Formula, Functional, Remark, n-type Schottky barrier [eV]
monolayer PtSe2 on ZrTe2, ML-r2SCAN+rVV10 with HSE06 band edges, this method failed a lab check, 0.90
monolayer PtTe2 on Sn(101), ML-r2SCAN+rVV10 with HSE06 band edges, this method failed a lab check, 0.70
CoSi2(111)/1L-SnSe, ML-r2SCAN+rVV10 with HSE06 band edges, this method failed a lab check, 1.02
Cd(0001)/1L-GeSe, ML-r2SCAN+rVV10 with HSE06 band edges, this method failed a lab check, 0.67
NiAl(110)/1L-α-In2Se3 (tetrahedral In down), ML-r2SCAN+rVV10 with HSE06 band edges, this method failed a lab check, 0.56
Pd(111)/1L-PtS2, ML-r2SCAN+rVV10 with HSE06 band edges, this method failed a lab check, 1.26
Mg(10-10)/1L-WSi2N4, ML-r2SCAN+rVV10 with HSE06 band edges, this method failed a lab check, 0.44
monolayer antimonene on Sc(0001), ML-r2SCAN+rVV10 with HSE06 band edges, this method failed a lab check, 1.05
Pd(110)/1L-BiOCl, ML-r2SCAN+rVV10 with HSE06 band edges, this method failed a lab check, 0.01
V(110)/1L-SnO, ML-r2SCAN+rVV10 with HSE06 band edges, this method failed a lab check, 1.65
Sn(100)/1L-PdS2, ML-r2SCAN+rVV10 with HSE06 band edges, this method failed a lab check, 0.48
IrO2(110)/1L-WSSe (S side down), ML-r2SCAN+rVV10 with HSE06 band edges, this method failed a lab check, 1.41